Values estimated by a neural network for materials that may not exist:

ML-r²SCAN+rVV10 run on GdIn2Cl5 [Pnma] finished: effective mass of a hole (m*_h) = 1.4 mₑ
ML-r²SCAN+rVV10 run on CeInSiSe₅S₅ [P1̄, #2] finished: effective mass of a hole (m*_h) = 7 mₑ